# Machine-learning estimates for possibly hypothetical materials (not calculations)

## crystalline IrWC2 on amorphous HfO2 with 2 O/nm² between them
ML-r²SCAN results
remark: a learned potential made the glass
unrelaxed work of separation: 2.71 J m-2

## VN on top of a-ZrO$_2$
ML-r²SCAN results
remark: a learned potential made the glass
unrelaxed work of separation: 2.05 J m-2

## Pb$_3$W on top of a-ZrO$_2$
ML-r²SCAN results
remark: a learned potential made the glass
unrelaxed work of separation: 0.32 J m-2

## GaRu on top of a-Al$_2$O$_3$
ML-r²SCAN results
remark: a learned potential made the glass
unrelaxed work of separation: 0.84 J m-2

## crystalline V$_3$ZrC$_4$ on top of a-HfO$_2$, interfacial oxygen 4.5 nm⁻²
ML-r²SCAN results
remark: a learned potential made the glass
unrelaxed work of separation: 3.29 J m-2

## crystalline Zn$_3$CuC$_4$ on top of a-ZrO$_2$, interfacial oxygen 2 nm⁻²
ML-r²SCAN results
remark: a learned potential made the glass
unrelaxed work of separation: 2.80 J m-2

## La on top of a-SiO$_2$
ML-r²SCAN results
remark: a learned potential made the glass
unrelaxed work of separation: 3.04 J m-2

## crystalline Ti$_3$NbC$_4$ on top of a-HfO$_2$
ML-r²SCAN results
remark: a learned potential made the glass
unrelaxed work of separation: 1.49 J m-2

## Ru3Os on amorphous SiO2
ML-r²SCAN results
remark: a learned potential made the glass
unrelaxed work of separation: 0.87 J m-2

## crystalline NbTiC2 on amorphous SiO2
ML-r²SCAN results
remark: a learned potential made the glass
unrelaxed work of separation: 0.77 J m-2

## Ca3Pt on amorphous ZrO2 with 7 O/nm² between them
ML-r²SCAN results
remark: a learned potential made the glass
unrelaxed work of separation: 3.13 J m-2

## Pd$_3$Si on top of a-ZrO$_2$
ML-r²SCAN results
remark: a learned potential made the glass
unrelaxed work of separation: 0.99 J m-2

## Al$_3$Hf on top of a-Al$_2$O$_3$
ML-r²SCAN results
remark: a learned potential made the glass
unrelaxed work of separation: 1.58 J m-2

## Be3Hf on amorphous HfO2
ML-r²SCAN results
remark: a learned potential made the glass
unrelaxed work of separation: 3.53 J m-2

## Sn$_3$Al on top of a-HfSiO$_4$
ML-r²SCAN results
remark: a learned potential made the glass
unrelaxed work of separation: 0.48 J m-2

## largely disordered Zn$_3$Zr on top of a-HfO$_2$, interfacial oxygen 7 nm⁻²
ML-r²SCAN results
remark: a learned potential made the glass
unrelaxed work of separation: 3.88 J m-2

## crystalline RuTi on top of a-Al$_2$O$_3$, interfacial oxygen 4.5 nm⁻²
ML-r²SCAN results
remark: a learned potential made the glass
unrelaxed work of separation: 3.01 J m-2

## crystalline Mo$_3$WC$_4$ on top of a-HfO$_2$
ML-r²SCAN results
remark: a learned potential made the glass
unrelaxed work of separation: 1.39 J m-2

## Os3Sr on amorphous SiO2
ML-r²SCAN results
remark: a learned potential made the glass
unrelaxed work of separation: 1.78 J m-2

## largely disordered Tl$_3$W on top of a-ZrO$_2$, interfacial oxygen 7 nm⁻²
ML-r²SCAN results
remark: a learned potential made the glass
unrelaxed work of separation: 2.27 J m-2

## LaTc on top of a-ZrO$_2$, interfacial oxygen 7 nm⁻²
ML-r²SCAN results
remark: a learned potential made the glass
unrelaxed work of separation: 3.44 J m-2

## crystalline Ga on amorphous HfO2
ML-r²SCAN results
remark: a learned potential made the glass
unrelaxed work of separation: 0.70 J m-2

## WZr on top of a-ZrO$_2$
ML-r²SCAN results
remark: a learned potential made the glass
unrelaxed work of separation: 3.81 J m-2

## crystalline Mo$_3$WN$_4$ on top of a-Al$_2$O$_3$
ML-r²SCAN results
remark: a learned potential made the glass
unrelaxed work of separation: 1.68 J m-2